Surrogate-model predictions

2H-WSe2, As in place of one W atom next to interstitial F by ML-predicted HSE06 => binding energy (positive if they attract) (between neutral defects) 0.56 eV
diamond-cubic Ge, Cr interstitial beside As on the Ge site by ML-predicted HSE06 => equilibrium binding energy at the conduction band's bottom 0.26 eV
monoclinic ZrO2, substitutional Cl on the O sublattice paired with a Zn_Zr substitution by ML-estimated HSE06 => binding energy of the neutral pair 5.33 eV
c-BN, 1NN complex of substitutional Fe on the B site with substitutional Mg on the B site by ML-estimated HSE06 => binding energy of the complex formed via Fe_B(+2) + Mg_B(0) → Fe_B–Mg_B(+2) 1.37 eV
wurtzite BeO, C interstitial directly beside F at a site normally held by O by ML-estimated HSE06 => association energy for F_O(+1) + C_i(0) → F_O–C_i(+1) 1.05 eV
diamond cubic Si (Fd-3m), single Fe interstitial in the first coordination shell of the Cu_i defect by estimated HSE06 => neutral-state association energy 0.42 eV
InGaZnO4 (P2/m), Hf substituting for Ga paired with a vacancy on the Ga site, an ordered alloy by estimated HSE06 => reaction energy gain for Hf_Ga(+1) + v_Ga(-3) → Hf_Ga–v_Ga(-2) 1.57 eV
beta-Ga2O3 (C2/m), complex of manganese replacing a gallium atom and a sodium atom occupying a gallium site by estimated HSE06 => complex binding energy, Mn_Ga(+1) + Na_Ga(+1) → Mn_Ga–Na_Ga(+2) 0.56 eV
ceria (CeO2), chlorine atom occupying an oxygen site next to rhenium substituting for cerium by estimated HSE06 => binding energy of the 0 complex 0.89 eV
monoclinic HfO2, P substituting for O next to a Li atom at an interstitial site by estimated HSE06 => binding energy (attraction positive) for P_O(+1) + Li_i(+1) → P_O–Li_i(+2) 0.11 eV
MgO (Fm-3m), C_O-Mn_Mg pair by ML-predicted HSE06 => complex binding energy, C_O(-1) + Mn_Mg(0) → C_O–Mn_Mg(-1) 1.24 eV
zircon-type HfSiO4, N_O-F_i pair by ML-predicted HSE06 => binding energy (attraction positive) for N_O(+1) + F_i(0) → N_O–F_i(+1) 2.59 eV
β-Si3N4, Nb-on-Si substitution directly beside one O atom in an interstitial position by ML-estimated HSE06 => binding energy with the Fermi level at the valence band's top 0.68 eV
2H-AlN, Te on N's site next to Zn on Al's site by estimated HSE06 => pair binding energy at total charge +4 2.38 eV
α-Al2O3, Sn occupying one Al site with one Cl atom in place of a host O atom as its nearest neighbour by ML-HSE06 => fixed-charge binding energy (q = +2) -0.41 eV
bixbyite scandium oxide, defect pair of a substitutional magnesium impurity at the scandium site and a vanadium interstitial defect by surrogate HSE06 => binding energy (positive if they attract) (between neutral defects) 4.57 eV
3C-SiC (F-43m), first-neighbour pair formed by the Mg-on-Si substitution and the B_C substitutional defect by ML-predicted HSE06 => binding energy (positive if they attract) (B_C(+1) + Mg_Si(+1) → B_C–Mg_Si(+2)) 1.61 eV
hexagonal La2O3, N_O-Zn_La complex by ML-HSE06 => binding energy (positive if they attract) (Fermi level at mid-gap) 0.17 eV
diamond, arsenic in place of one carbon atom next to interstitial nickel by surrogate HSE06 => fixed-charge binding energy (q = +2) -1.26 eV
hexagonal GaN, I substituting for N paired with the Na_i defect at nearest-neighbour distance by ML-predicted HSE06 => energy released by the reaction I_N(0) + Na_i(+1) → I_N–Na_i(+1) 0.27 eV
sphalerite-type CdTe, Ni_i defect adjacent to substitutional I on the Te site by surrogate HSE06 => binding energy when E_F lies at mid-gap 0.11 eV
quartz-type GeO2, fluorine substituting for oxygen next to lanthanum on the germanium site by surrogate HSE06 => binding energy of the complex formed via F_O(+1) + La_Ge(+1) → F_O–La_Ge(+2) 0.95 eV
Hf0.5Zr0.5O2 in hafnia's polar orthorhombic form, with Hf and Zr in alternate (001) planes, boron replacing a zirconium atom paired with an extra, interstitial lithium atom by ML-predicted HSE06 => charge-neutral pair binding energy 5.43 eV
bixbyite Y2O3, Nb_Y-V_Y complex by surrogate HSE06 => complex binding energy, Nb_Y(+1) + v_Y(-3) → Nb_Y–v_Y(-2) 1.22 eV